Machine-learning estimates, not calculations

m-ZrO2, Ta_Zr substitutional defect next to the Al-on-Zr substitution by ML-estimated HSE06 -> neutral complex dissociation energy 4 eV